Machine-learning estimates, not calculations

According to surrogate r2SCAN meta-GGA, zinc interstitial migration in diamond-cubic carbon (singly positive) has a migration barrier of 0.9 eV.

According to estimated r2SCAN meta-GGA, vacancy-assisted diffusion of substitutional cobalt on silicon sites in C54 titanium disilicide has a migration barrier of 1.28 eV.

According to ML-HSE06 hybrid DFT, selenium interstitial migration in rhombohedral lithium metatantalate (doubly negative) has a migration barrier of 1.17 eV.

At the surrogate r2SCAN meta-GGA level, Sr migration by the interstitial mechanism in SnO2 in P42/mnm (rutile, charge +2) shows a migration barrier of 0.66 eV.

According to ML-r2SCAN meta-GGA, arsenic interstitial migration in tetragonal strontium titanium oxide (singly negative) has a migration barrier of 1.01 eV.

At the ML-predicted r2SCAN meta-GGA level, carbon interstitial migration in β-trisilicon tetranitride (doubly positive) shows a migration barrier of 1.08 eV.

According to ML-estimated r2SCAN meta-GGA, F migration by the interstitial mechanism in ZnS in F-43m (zinc-blende, charge -1) has a migration barrier of 1.3 eV.

At the ML-r2SCAN meta-GGA level, iron interstitial migration in garnet Y3Al5O12 (doubly positive) shows a migration barrier of 0.78 eV.

According to surrogate HSE06 hybrid DFT, manganese interstitial migration in ordered ferroelectric hafnium zirconate (doubly positive) has a migration barrier of 2.38 eV.

According to ML-r2SCAN meta-GGA, molybdenum interstitial migration in anatase titania (net charge +4) has a migration barrier of 1.72 eV.

At the surrogate r2SCAN meta-GGA level, ruthenium interstitial migration in 4H-carborundum (triply positive) shows a migration barrier of 2.87 eV.

At the ML-r2SCAN meta-GGA level, vacancy-assisted diffusion of substitutional iodine on nitrogen sites in wurtzite gallium(III) nitride (triply positive) shows a migration barrier of 4.05 eV.

According to ML-r2SCAN meta-GGA, indium interstitial migration in cuprite dicopper oxide (triply positive) has a migration barrier of 0.74 eV.

According to ML-estimated r2SCAN meta-GGA, tin interstitial migration in bulk 2H-tungsten(IV) selenide (doubly positive) has a migration barrier of 1.59 eV.

At the ML-estimated r2SCAN meta-GGA level, vacancy-assisted diffusion of substitutional chlorine on oxygen sites in bixbyite yttrium(III) oxide (singly positive) shows a migration barrier of 2.66 eV.

According to estimated HSE06 hybrid DFT, titanium interstitial migration in diamond-cubic elemental silicon (doubly positive) has a migration barrier of 1.49 eV.

According to ML-HSE06 hybrid DFT, vanadium migration by the interstitial mechanism in GaP in F-43m (zinc-blende, charge +2) has a migration barrier of 1.55 eV.

According to surrogate r2SCAN meta-GGA, vacancy-assisted diffusion of substitutional nitrogen on oxygen sites in polar orthorhombic hafnium dioxide (singly negative) has a migration barrier of 2.75 eV.

At the ML-predicted HSE06 hybrid DFT level, phosphorus interstitial migration in zinc-blende aluminium arsenide (singly negative) shows a migration barrier of 0.99 eV.

According to estimated HSE06 hybrid DFT, chromium interstitial migration in wurtzite aluminium nitride (doubly positive) has a migration barrier of 2.36 eV.

According to ML-estimated r2SCAN meta-GGA, vacancy-assisted diffusion of substitutional iron on gallium sites in zinc-blende gallium(III) arsenide (net charge -5) has a migration barrier of 1.89 eV.

According to estimated HSE06 hybrid DFT, Se migration by the vacancy mechanism in ZnO in P63mc (wurtzite, on O's site, paired with a vacancy of O, charge 0) has a migration barrier of 2.82 eV.

At the estimated r2SCAN meta-GGA level, manganese interstitial migration in rhombohedral lanthanum aluminum oxide (doubly positive) shows a migration barrier of 1.67 eV.

At the ML-estimated r2SCAN meta-GGA level, Re migration by the interstitial mechanism in BN in P63/mmc (hexagonal, charge +1) shows a migration barrier of 0.59 eV.

At the ML-estimated HSE06 hybrid DFT level, palladium interstitial migration in bixbyite indium sesquioxide (net charge 0) shows a migration barrier of 0.71 eV.

According to estimated r2SCAN meta-GGA, Ag migration by the vacancy mechanism in Sc2O3 in Ia-3 (bixbyite, on Sc's site, paired with a vacancy of Sc, charge -5) has a migration barrier of 2.27 eV.

According to ML-estimated HSE06 hybrid DFT, vacancy-assisted diffusion of substitutional sulfur on nitrogen sites in orthorhombic disilicon dinitride oxide (net charge 0) has a migration barrier of 4.86 eV.

At the estimated HSE06 hybrid DFT level, vanadium migration by the interstitial mechanism in YOF in R-3m (rhombohedral, charge +2) shows a migration barrier of 2.04 eV.

At the estimated r2SCAN meta-GGA level, vacancy-assisted diffusion of substitutional zinc on nitrogen sites in WC-type tantalum mononitride shows a migration barrier of 4.79 eV.

According to ML-estimated HSE06 hybrid DFT, As migration by the interstitial mechanism in HfSiO4 in I41/amd (zircon-type, charge +5) has a migration barrier of 1.53 eV.

At the ML-predicted r2SCAN meta-GGA level, ruthenium interstitial migration in ordered zinc-blende InGaAs2 (doubly positive) shows a migration barrier of 0.88 eV.

At the estimated r2SCAN meta-GGA level, vacancy-assisted diffusion of substitutional potassium on nickel sites in fluorite-type nickel disilicide shows a migration barrier of 2.98 eV.